Machine-learning estimates, not calculations

We ran surrogate r²SCAN+rVV10 on Im-3m W(111) on Cmcm AgCuS(001) (remark: this method failed a lab check: work of separation) and found that its interfacial work of separation is 3.4 J m-2.
When orthorhombic Y4C5(010) with a cubic LaTe(100) overlayer is calculated with surrogate r²SCAN+rVV10, the interfacial work of separation is 1.7 J m-2.
When Pt(111) on WO2(111) (tugarinovite structure) is calculated with surrogate r²SCAN+rVV10 (remark: this method has passed no lab check, and failed one on pairs that react), the interfacial work of separation is 2.3 J m-2.
When an Os(0001) coating on Ta2Si(112) is calculated with surrogate r²SCAN+rVV10 (remark: this method has passed no lab check, and failed one on pairs that react), the interfacial work of separation is 5.1 J m-2.
When cubic perovskite RbCaF3(100) with a hexagonal SrAgP(10-14) overlayer is calculated with surrogate r²SCAN+rVV10, the interfacial work of separation is 0.9 J m-2.
When orthorhombic IrSi(101) with a cubic YSe(100) overlayer is calculated with surrogate r²SCAN+rVV10, the interfacial work of separation is 2.4 J m-2.
We ran surrogate r²SCAN+rVV10 on P-3m1 PtTe2(0001) on P-6m2 ZrTe(10-11) and found that its interfacial work of separation is 1.5 J m-2.
When a Bi(0001) coating on WSi-terminated W5Si3(110) is calculated with surrogate r²SCAN+rVV10 (remark: this method has passed no lab check, and failed one on pairs that react), the interfacial work of separation is 2.1 J m-2.
When cubic Rb2PtCl6(110) with a monoclinic NbSb2(10-1) overlayer is calculated with surrogate r²SCAN+rVV10 (remark: this method failed a lab check: work of separation), the interfacial work of separation is 0.4 J m-2.
When tetragonal Th2N2Te(101) with an orthorhombic HfTe5(010) overlayer is calculated with surrogate r²SCAN+rVV10 (remark: this method failed a lab check: work of separation), the interfacial work of separation is 0.5 J m-2.
We ran surrogate r²SCAN+rVV10 on orthorhombic NbB(111) with a hexagonal CrSb(0001) overlayer and found that its interfacial work of separation is 3.1 J m-2.
We ran surrogate r²SCAN+rVV10 on cubic ThO2(111) with a zircon-type HfSiO4(100) overlayer and found that its interfacial work of separation is 1.3 J m-2.